Estimated by a model fitted to DFT

ML-estimated r2SCAN+rVV10 predicts that Pmc21 AlGaN2(010) [wurtzite (10-10)] on R-3m KPrS2(0001) has a work per unit area to separate the interface into two free surfaces of 0.42 J/m2.

ML-estimated r2SCAN+rVV10 gives an orthorhombic Sb₂S₃(100)/cubic SiC₂N₄(110) junction a work per unit area to separate the interface into two free surfaces of 0.17 J/m2.

ML-estimated r2SCAN+rVV10 predicts that a tetragonal SrGa₄(101)/orthorhombic Nb₂B₃(010) junction has a work per unit area to separate the interface into two free surfaces of 3.08 J/m2.

ML-estimated r2SCAN+rVV10 predicts that a hexagonal RhTe(101̄0)/orthorhombic ZrPtGe(001) junction has a work per unit area to separate the interface into two free surfaces of 1.5 J/m2.

ML-estimated r2SCAN+rVV10 gives a hexagonal MoC(112̄0)/cubic ScAl₃(111) junction a work per unit area to separate the interface into two free surfaces of 3.97 J/m2.

ML-estimated r2SCAN+rVV10 gives a hexagonal Cd(101̄0)/cubic LaCd(110) junction a work per unit area to separate the interface into two free surfaces of 1.72 J/m2.

ML-estimated r2SCAN+rVV10 predicts that I-4 Zr3Te(100) on Fd-3m Si(110) (remark: this method failed a lab check: work of separation) has a work per unit area to separate the interface into two free surfaces of 3.14 J/m2.

ML-estimated r2SCAN+rVV10 gives an orthorhombic BaAg₂(011)/cubic Sc₃InN(110) junction a work per unit area to separate the interface into two free surfaces of 1.64 J/m2.

ML-estimated r2SCAN+rVV10 gives Al₂O₃(011̄2) (corundum type) with an Ag(111) overlayer (remark: this method failed a lab check: a work of adhesion's change between two substrates) a reversible work per unit area to separate the interface into two free surfaces of 0.82 J/m2.

ML-estimated r2SCAN+rVV10 gives a cubic YZn(110)/cubic Ti₃InN(100) junction a work per unit area to separate the interface into two free surfaces of 2.44 J/m2.

ML-estimated r2SCAN+rVV10 predicts that a hexagonal YCo₅(101̄0)/orthorhombic Mo₂C(010) junction has a work per unit area to separate the interface into two free surfaces of 4.53 J/m2.

ML-estimated r2SCAN+rVV10 gives a cubic BaNbO₃(110)/rhombohedral Ba₃As₂O₈(0001) junction (remark: this method failed a lab check: work of separation) a work per unit area to separate the interface into two free surfaces of 0.65 J/m2.

ML-estimated r2SCAN+rVV10 predicts that a tetragonal HfSiO₄(110)/cubic CsH(100) junction has a work per unit area to separate the interface into two free surfaces of 0.34 J/m2.

ML-estimated r2SCAN+rVV10 gives a hexagonal Hf₂S(0001)/hexagonal AlN(112̄0) junction (remark: this method failed a lab check: work of separation) a work per unit area to separate the interface into two free surfaces of 2.76 J/m2.

ML-estimated r2SCAN+rVV10 gives I4/mcm Ta2B(001) on Fd-3m ZnCr2O4(100) (remark: this method failed a lab check: work of separation) a work per unit area to separate the interface into two free surfaces of 4.41 J/m2.

ML-estimated r2SCAN+rVV10 gives a cubic CaF₂(110)/orthorhombic GdAlO₃(100) junction a work per unit area to separate the interface into two free surfaces of 1.67 J/m2.

ML-estimated r2SCAN+rVV10 predicts that a cubic SrCl₂(110)/cubic IrAs₃(110) junction has a work per unit area to separate the interface into two free surfaces of 0.62 J/m2.

ML-estimated r2SCAN+rVV10 predicts that a tetragonal Zr₉S₂(001)/cubic Sc₂O₃(100) junction (remark: this method failed a lab check: work of separation) has a work per unit area to separate the interface into two free surfaces of 2.09 J/m2.

ML-estimated r2SCAN+rVV10 predicts that a cubic ScSe(100)/cubic YIr₂(100) junction has a work per unit area to separate the interface into two free surfaces of 2.35 J/m2.

ML-estimated r2SCAN+rVV10 predicts that Fm-3m Pd(100) on P63/mcm Zr5Si3(10-11) has a work per unit area to separate the interface into two free surfaces of 4.69 J/m2.

ML-estimated r2SCAN+rVV10 gives Pm-3m Ti3AlN(111) on P63/mmc Lu(0001) a work per unit area to separate the interface into two free surfaces of 3.44 J/m2.

ML-estimated r2SCAN+rVV10 predicts that a tetragonal Hf₃Si₂(110)/tetragonal ZnP₂(001) junction (remark: this method failed a lab check: work of separation) has a work per unit area to separate the interface into two free surfaces of 2.87 J/m2.

ML-estimated r2SCAN+rVV10 predicts that Co2Si-type Ni₂Si(100) with a TiN(001) overlayer (remark: this method has passed no lab check, and failed one on pairs that react) has a reversible work per unit area to separate the interface into two free surfaces of 2.08 J/m2.

ML-estimated r2SCAN+rVV10 gives a monoclinic MgV₂O₆(101̄)/tetragonal Li₂CN₂(100) junction a work per unit area to separate the interface into two free surfaces of 1.01 J/m2.

ML-estimated r2SCAN+rVV10 predicts that a cubic Pd(110)/tetragonal Cu₂CdGeSe₄(001) junction (remark: this method failed a lab check: work of separation) has a work per unit area to separate the interface into two free surfaces of 1.58 J/m2.

ML-estimated r2SCAN+rVV10 predicts that a cubic ScRh₃(111)/cubic Al(100) junction has a work per unit area to separate the interface into two free surfaces of 4.26 J/m2.

ML-estimated r2SCAN+rVV10 gives a cubic VN(100)/tetragonal AgAlTe₂(101) junction (remark: this method failed a lab check: work of separation) a work per unit area to separate the interface into two free surfaces of 0.58 J/m2.

ML-estimated r2SCAN+rVV10 gives Li-terminated γ-LiAlO2-type LiAlO₂(101) with a Sc(0001) overlayer (remark: this method failed a lab check: a work of adhesion's change between two substrates) a reversible work per unit area to separate the interface into two free surfaces of 1.26 J/m2.

ML-estimated r2SCAN+rVV10 gives a trigonal Ta₂C(0001)/hexagonal Ti₂InN(0001) junction a work per unit area to separate the interface into two free surfaces of 5.9 J/m2.

ML-estimated r2SCAN+rVV10 gives a rhombohedral NiTiO₃(0001)/trigonal HfSe₂(0001) junction a work per unit area to separate the interface into two free surfaces of 0.67 J/m2.

ML-estimated r2SCAN+rVV10 gives a cubic Ta(100)/monoclinic Y₂GeO₅(101̄) junction (remark: this method failed a lab check: work of separation) a work per unit area to separate the interface into two free surfaces of 2.47 J/m2.

ML-estimated r2SCAN+rVV10 gives a cubic Th(100)/orthorhombic SrCaSn(100) junction (remark: this method failed a lab check: work of separation) a work per unit area to separate the interface into two free surfaces of 0.97 J/m2.